Approximate values from a learned model for materials that may not exist (not calculations).

| Compound | Symmetry | Theory | Mean ε2 over 800–2500 nm (interband only, no Drude term) |
|---|---|---|---|
| Y5CaAg6 | Cmmm | ML-DFT (r2SCAN) | 25.9 |
| SnY8Te3Se3 | R-3m | ML-r2SCAN+rVV10 | 23.4 |
| Ca5Zn2Al | I4/mcm | ML-DFT (r2SCAN) | 36.5 |
| TiCo4Ir | F-43m | ML-DFT (r2SCAN) | 63.6 |
| Ca2NiPt | R3m | ML-r2SCAN+rVV10 | 26.2 |
| Zr2Rh5Sn | Pbam | ML-DFT (r2SCAN) | 27.5 |
| Pt6MnCa | P4/mmm | ML-DFT (r2SCAN) | 44.1 |
| SrLaPd2In4 | Pm | ML-DFT (r2SCAN) | 34.2 |
| Ce2InN | Cmcm | ML-DFT (r2SCAN) | 29.4 |
| Hf2Zr3Sc21Si3Rh15 | Amm2 | ML-DFT (r2SCAN) | 43.4 |
| RuMn5Nb6 | Immm | ML-DFT (r2SCAN) | 21.9 |
| Rh2CoInZn5La12 | P-62m | ML-DFT (r2SCAN) | 50.9 |
| Ga7Au2Sr3 | R-3m | ML-DFT (r2SCAN) | 46.7 |
| RuSm2Ge2 | C2/m | ML-DFT (r2SCAN) | 26.2 |
| Ba3Te2 | R-3m | ML-r2SCAN+rVV10 | 4.4 |
| CaLaBi4Sb2Pd2 | R3 | ML-DFT (r2SCAN) | 41.3 |
| AlPd5S | P4/mmm | ML-DFT (r2SCAN) | 39.9 |
| Mg5BaGe2 | Immm | ML-DFT (r2SCAN) | 21.7 |
| Au6PtNiGa2Zn2 | P4/mmm | ML-DFT (r2SCAN) | 38.6 |
| RhPt6Mg | P4/mmm | ML-DFT (r2SCAN) | 64.1 |
| Al5PdPt4 | P4/mmm | ML-DFT (r2SCAN) | 13.7 |
| Au3PdHf4 | Pmmm | ML-DFT (r2SCAN) | 32.8 |
| Mn6Au5Sn | Immm | ML-DFT (r2SCAN) | 33.1 |
| Pd6Al2Si | P-62m | ML-DFT (r2SCAN) | 21.2 |